A fitted model's guesses for real and hypothetical materials:

[ML-r2SCAN+rVV10] two-layer Li2Pt(OH)6 (remark: this method failed a lab check): work of separation = 0.720 J m⁻²
[ML-r2SCAN+rVV10] two-layer Nb2CuSe4 (remark: this method failed a lab check): work of separation = 0.402 J m⁻²
[ML-r2SCAN+rVV10] bilayer CdBi2S4 (remark: this method failed a lab check): work of separation = 0.409 J m⁻²
[ML-r2SCAN+rVV10] two-layer NbPHO3 (remark: this method failed a lab check): work of separation = 0.336 J m⁻²
[ML-r2SCAN+rVV10] two-layer MgAsSe3 (remark: this method failed a lab check): work of separation = 0.242 J m⁻²
[ML-r2SCAN+rVV10] bilayer YTe2Se (remark: this method failed a lab check): work of separation = 0.387 J m⁻²
[ML-r2SCAN+rVV10] two-layer Ru2NiTe6 (remark: this method failed a lab check): work of separation = 0.646 J m⁻²
[ML-r2SCAN+rVV10] two-layer PNH3F3 (remark: this method failed a lab check): work of separation = 0.224 J m⁻²
[ML-r2SCAN+rVV10] two-layer PbAsO3F (remark: this method failed a lab check): work of separation = 0.426 J m⁻²
[ML-r2SCAN+rVV10] two-layer PdSeS (remark: this method failed a lab check): work of separation = 0.413 J m⁻²
[ML-r2SCAN+rVV10] two-layer CdSe (remark: this method failed a lab check): work of separation = 0.290 J m⁻²
[ML-r2SCAN+rVV10] bilayer TiTaS4 (remark: this method failed a lab check): work of separation = 0.339 J m⁻²
[ML-r2SCAN+rVV10] two-layer Nb3TeBr7 (remark: this method failed a lab check): work of separation = 0.247 J m⁻²
[ML-r2SCAN+rVV10] bilayer CaIn2S4 (space group 186) (remark: this method failed a lab check): work of separation = 0.327 J m⁻²
[ML-r2SCAN+rVV10] two-layer POTe2 (remark: this method failed a lab check): work of separation = 0.296 J m⁻²
[ML-r2SCAN+rVV10] two-layer TiSiTe (remark: this method failed a lab check): work of separation = 0.459 J m⁻²
[ML-r2SCAN+rVV10] two-layer GaSe2Cl2 (remark: this method failed a lab check): work of separation = 0.215 J m⁻²
[ML-r2SCAN+rVV10] bilayer CeS4I (remark: this method failed a lab check): work of separation = 0.274 J m⁻²
[ML-r2SCAN+rVV10] two-layer Fe3Te4 (remark: this method failed a lab check): work of separation = 0.386 J m⁻²
[ML-r2SCAN+rVV10] two-layer Nb3SBr7 (remark: this method failed a lab check): work of separation = 0.248 J m⁻²
[ML-r2SCAN+rVV10] bilayer WCu2Te4 (remark: this method failed a lab check): work of separation = 0.338 J m⁻²
[ML-r2SCAN+rVV10] two-layer Pb3As2Se6 (remark: this method failed a lab check): work of separation = 0.333 J m⁻²
[ML-r2SCAN+rVV10] two-layer FeOSe (remark: this method failed a lab check): work of separation = 0.390 J m⁻²